{"compound": "ScSb(100) [Fm3̄m] on TeO₂(101) [P4₁2₁2]", "method": "ML-r2SCAN+rVV10 with HSE06 band edges", "remark": "this method failed a lab check", "electron barrier height [eV]": 1.0}
{"compound": "Im-3m Mo(110) on Fm-3m ZnF2(111)", "method": "ML-r2SCAN+rVV10 with HSE06 band edges", "remark": "this method failed a lab check", "electron barrier height [eV]": 1.4}